Rough figures, taken from calculations and perturbed at random

At the approximate DFT-HSE06 level, the N-F pair (N_O–F_O) in cubic Sc2O3 (space group #206) (remark: the host may rearrange around F_O–N_O(+5)) shows a binding energy (positive if they attract) (F_O(+1) + N_O(+4) → F_O–N_O(+5)) of -1.29 eV. At the approximate DFT-HSE06 level, Be on B's site next to a vacancy of N in h-BN (space group P63/mmc) shows a binding energy (positive if they attract) (Be_B(0) + v_N(+1) + h⁺ → Be_B–v_N(+2)) of 2.25 eV. At the approximate DFT-HSE06 level, the H-P pair (H_i–P_Si) in α-quartz SiO2 (space group #154) shows a binding energy (positive if they attract) (P_Si(+1) + H_i(-1) → P_Si–H_i(0)) of 1.61 eV. At the approximate DFT-HSE06 level, the F-Li pair (F_i–Li_Ga) in wurtzite GaN (remark: Li_Ga–F_i(0) can rearrange into a lower defect; Li_Ga–F_i can rearrange into a lower defect; F_i can rearrange into a lower defect) shows a binding energy (positive if they attract) (Li_Ga(-1) + F_i(+1) → Li_Ga–F_i(0)) of 2.26 eV. According to approximate DFT-HSE06, the N-F pair (N_O–F_O) in ZrSiO4 (space group #141) has a binding energy (positive if they attract) (F_O(+1) + N_O(-1) → F_O–N_O(0)) of 0.39 eV. According to approximate DFT-HSE06, the Ti-Si pair (Ti_Al–Si_Al) in corundum (Al2O3) has a binding energy (positive if they attract) (Fermi level at mid-gap) of 0.12 eV. At the approximate DFT-HSE06 level, the vacancy-Ca pair (Vac_Al–Ca_Al) in wurtzite AlN (space group #186) (remark: the host may rearrange around Ca_Al–v_Al(-1); Ca_Al–v_Al can rearrange into a lower defect; v_Al can rearrange into a lower defect) shows a binding energy (positive if they attract) (Ca_Al(-1) + v_Al(0) → Ca_Al–v_Al(-1)) of 0.6 eV. According to approximate DFT-HSE06, the Si-F pair (Si_Hf–F_O) in HfO2 (space group #29) has a binding energy (positive if they attract) (F_O(+1) + Si_Hf(0) → F_O–Si_Hf(+1)) of 0.75 eV. According to approximate DFT-HSE06, F on O's site next to a vacancy of O in α-SnO (space group P4/nmm) has a binding energy (positive if they attract) (F_O(+1) + v_O(0) → F_O–v_O(+1)) of -0.29 eV. At the approximate DFT-HSE06 level, the H-F pair (H_i–F_O) in wurtzite ZnO (space group #186) shows a binding energy (positive if they attract) (F_O(+1) + H_i(+1) + 2 e⁻ → F_O–H_i(0)) of 0.15 eV. At the approximate DFT-HSE06 level, the H-Sb pair (H_i–Sb_Si) in Si-I shows a binding energy (positive if they attract) (Sb_Si(+1) + H_i(+1) → Sb_Si–H_i(+2)) of -0.16 eV. According to approximate DFT-HSE06, a fluorine–calcium divacancy (Vac_F–Vac_Ca) in cubic CaF2 has a binding energy (positive if they attract) (v_Ca(-2) + v_F(+1) → v_Ca–v_F(-1)) of 1.27 eV. At the approximate DFT-HSE06 level, the H-vacancy pair (H_i–Vac_Ti) in tetragonal TiSrO3 (remark: sensitive to the host's soft mode; the perfect host can distort, which the reference lacks; v_Ti can rearrange into a lower defect) shows a binding energy (positive if they attract) (v_Ti(-4) + H_i(+1) → v_Ti–H_i(-3)) of 1.75 eV. According to approximate DFT-HSE06, Te on P's site next to interstitial H in zinc-blende GaP (space group F-43m) has a binding energy (positive if they attract) (between neutral defects) of 1.9 eV. At the approximate DFT-HSE06 level, the Sb-F pair (Sb_Sn–F_O) in rutile SnO2 (space group #136) shows a binding energy (positive if they attract) (between neutral defects) of -0.38 eV. At the approximate DFT-HSE06 level, the vacancy-P pair (Vac_Mo–P_S) in molybdenite (MoS2) (space group #194) (remark: P_S–v_Mo(0) can rearrange into a lower defect; P_S–v_Mo can rearrange into a lower defect) shows a binding energy (positive if they attract) (between neutral defects) of 1.83 eV.